Estimates for ideal, clean interfaces

ScTaO<sub>4</sub>(010) covered by BaI<sub>2</sub>(101) | ML-estimated r²SCAN+rVV10 | work per unit area to separate the interface into two free surfaces 0.6 J/m²
Pm-3m Cu3Au(100) on P-421c Pd4S(001) | ML-estimated r²SCAN+rVV10 | work per unit area to separate the interface into two free surfaces 3.8 J/m²